tetragonal Cd₂TlLiO₄ in I4̄2m | ML-r2SCAN meta-GGA | conduction-band effective mass 0.16 m₀
Si2NCl5 in P21/c | ML-r²SCAN+rVV10 | conduction-band effective mass 0.6 m₀
orthorhombic Na₁₄K₈Ge₃As₁₀ in Pmmn | ML-r2SCAN meta-GGA | conduction-band effective mass 0.6 m₀
BeZn2Cr6Se12 in P21/m, carriers: both | ML-HSE06 with spin-orbit coupling where it matters | conduction-band effective mass 1.1 m₀
monoclinic CaMn₃P₄O₁₄ in P2₁/c | ML-r²SCAN+U | conduction-band effective mass 0.5 m₀
SrSi4O9 in P-6c2 | ML-r2SCAN meta-GGA | conduction-band effective mass 0.6 m₀
tetragonal NpNa₂Br₆ in P4₂/mnm | ML-r²SCAN+rVV10 | conduction-band effective mass 23 m₀
rhombohedral BiNa₂SbO₆ in R3 | ML-r2SCAN meta-GGA | conduction-band effective mass 0.5 m₀
monoclinic ordered Hf₀.₂Ti₀.₈O₂ in P2₁/c | ML-r2SCAN meta-GGA | conduction-band effective mass 3 m₀
orthorhombic TaK₃Se₄ in Pna2₁ | ML-r²SCAN+rVV10 | conduction-band effective mass 2.0 m₀
rhombohedral RbCsAt₂O₆ in R3̄m | ML-r2SCAN meta-GGA | conduction-band effective mass 0.5 m₀
CsMnScCl6 in P312 | ML-r²SCAN+U+rVV10 | conduction-band effective mass 15 m₀
monoclinic NbMg₃Ac₂SiO₃ in P2₁/c | ML-r²SCAN+rVV10 | conduction-band effective mass 0.8 m₀
tetragonal Pd₂CaO₂ in I4₁/amd | ML-r2SCAN meta-GGA | conduction-band effective mass 1.0 m₀
monoclinic BiPbBS₄ in P2₁ | ML-r²SCAN+rVV10 | conduction-band effective mass 0.6 m₀
triclinic Ga₂SrGeSiO₈ in P1̄ | ML-r2SCAN meta-GGA | conduction-band effective mass 0.4 m₀